Surrogate-model predictions

- SiC (P63mc), Hf migration by the vacancy mechanism, 4H, on Si's site, paired with a vacancy of Si, charge +2: ML-DFT (r2SCAN) migration barrier 5.41 eV
- orthorhombic yttrium(III) fluoride (Pnma), Sn(i) migration, q=+4: surrogate hybrid DFT (HSE06) migration barrier 1.98 eV
- bulk 2H-tungsten(IV) sulfide (P63/mmc), Re(i) migration, q=+1: ML-DFT (r2SCAN) migration barrier 1.54 eV
- AlAs (F$\bar{4}$3m), vacancy-mediated Br diffusion on the As sublattice, zinc-blende, singly positive: ML-hybrid DFT (HSE06) migration barrier 2.7 eV
- zinc-blende ZnSe (F-43m), V(Zn)-mediated Si(Zn) diffusion, q=-2: ML-predicted DFT (r2SCAN) migration barrier 1.7 eV
- zinc-blende indium monophosphide (F-43m), V(In)-mediated Al(In) diffusion, q=-3: ML-predicted hybrid DFT (HSE06) migration barrier 2.2 eV
- monoclinic zirconium(IV) oxide (P21/c), Ru(i) migration, q=+2: ML-predicted DFT (r2SCAN) migration barrier 3.32 eV
- zinc-blende gallium monoarsenide (F-43m), V(As)-mediated P(As) diffusion, q=-2: estimated hybrid DFT (HSE06) migration barrier 2.57 eV
- tetragonal tin(II) oxide (P4/nmm), Ge(i) migration, q=+4: ML-estimated DFT (r2SCAN) migration barrier 1.21 eV
- zinc-blende boron monoarsenide (F-43m), V(B)-mediated Zr(B) diffusion, q=0: ML-predicted DFT (r2SCAN) migration barrier 4.04 eV
- polar orthorhombic hafnium(IV) oxide (Pca21), interstitial vanadium diffusion, q=+3: surrogate DFT (r2SCAN) migration barrier 2.58 eV
- Y3Al5O12 (Ia-3d), Fe migration by the interstitial mechanism, garnet, charge +1: surrogate DFT (r2SCAN) migration barrier 0.5 eV
- zinc-blende gallium monophosphide (F-43m), I(i) migration, q=+1: estimated DFT (r2SCAN) migration barrier 1.25 eV
- zinc-blende cadmium(II) telluride (F-43m), V(Cd)-mediated B(Cd) diffusion, q=-1: ML-DFT (r2SCAN) migration barrier 2.06 eV
- orthorhombic disilicon dinitride oxide (Cmc21), Ga(i) migration, q=+3: estimated DFT (r2SCAN) migration barrier 0.77 eV
- β-gallium sesquioxide (C2/m), V(O)-mediated As(O) diffusion, q=-1: ML-estimated DFT (r2SCAN) migration barrier 3.76 eV
- orthorhombic nickel monosilicide (Pnma), V(Si)-mediated Mg(Si) diffusion: estimated DFT (r2SCAN) migration barrier 1.96 eV
- diamond-cubic germanium (Fd-3m), P(i) migration, q=-1: ML-predicted DFT (r2SCAN) migration barrier 0.63 eV
- bixbyite diindium trioxide (Ia-3), Te(i) migration, q=+6: ML-estimated DFT (r2SCAN) migration barrier 2.15 eV
- bixbyite yttrium sesquioxide (Ia-3), Co(i) migration, q=+2: ML-predicted hybrid DFT (HSE06) migration barrier 1.23 eV
- bulk 2H-tungsten(IV) selenide (P63/mmc), Bi(i) migration, q=+1: estimated DFT (r2SCAN) migration barrier 1.5 eV
- diamond-cubic elemental silicon (Fd-3m), V(Si)-mediated H(Si) diffusion, q=+1: ML-estimated DFT (r2SCAN) migration barrier 1.65 eV
- wurtzite beryllium monoxide (P63mc), V(Be)-mediated Zr(Be) diffusion, q=0: estimated DFT (r2SCAN) migration barrier 2.53 eV
- ordered crystalline indium gallium zinc oxide (P2/m), Ar(i) migration, q=0: ML-estimated hybrid DFT (HSE06) migration barrier 0.97 eV